Estimates for ideal, clean interfaces

{"compound": "hexagonal TiB2(10-12)/hexagonal Nb3S4(11-20) stack", "method": "ML-estimated r2SCAN+rVV10", "ideal work of separation [J/m^2]": 2.2}
{"compound": "TaN(11−20) (ε-TaN type)–Ta(110) interface", "method": "ML-estimated r2SCAN+rVV10", "remark": "this method has passed no lab check, and failed one on pairs that react", "ideal work of separation [J/m^2]": 4.2}
{"compound": "MgCu2-type HfMo2(110)/rhombohedral LaAlO3(10-14) stack", "method": "ML-estimated r2SCAN+rVV10", "remark": "this method failed a lab check: work of separation", "ideal work of separation [J/m^2]": 2.5}
{"compound": "hexagonal Sc5Si3(0001)/orthorhombic NiGe(101) stack", "method": "ML-estimated r2SCAN+rVV10", "ideal work of separation [J/m^2]": 3.2}
{"compound": "B1 KF(100)/tetragonal BaTe3(001) stack", "method": "ML-estimated r2SCAN+rVV10", "ideal work of separation [J/m^2]": 0.2}
{"compound": "rhombohedral Y2C(0001)/monoclinic HfS3(001) stack", "method": "ML-estimated r2SCAN+rVV10", "remark": "this method failed a lab check: work of separation", "ideal work of separation [J/m^2]": 2.8}
{"compound": "monoclinic Ni5Ge3(100)/monoclinic Y2SiO5(10-1) stack", "method": "ML-estimated r2SCAN+rVV10", "remark": "this method failed a lab check: work of separation", "ideal work of separation [J/m^2]": 1.4}
{"compound": "body-centered cubic K(110)/orthorhombic HfSi(001) stack", "method": "ML-estimated r2SCAN+rVV10", "ideal work of separation [J/m^2]": 0.7}
{"compound": "tetragonal HfSiS(001)/monoclinic InTaO4(010) stack", "method": "ML-estimated r2SCAN+rVV10", "remark": "this method failed a lab check: work of separation", "ideal work of separation [J/m^2]": 1.3}
{"compound": "F-43m CuCl(110) on P-4m2 HgCdTe2(112) [zincblende (110)]", "method": "ML-estimated r2SCAN+rVV10", "ideal work of separation [J/m^2]": 0.3}
{"compound": "Cu3Au-type VIr3(100)/hexagonal GaN(10-10) stack", "method": "ML-estimated r2SCAN+rVV10", "remark": "this method failed a lab check: work of separation", "ideal work of separation [J/m^2]": 3.3}
{"compound": "cubic Laves phase NdMg2(111)/face-centered cubic Rh(100) stack", "method": "ML-estimated r2SCAN+rVV10", "ideal work of separation [J/m^2]": 4.2}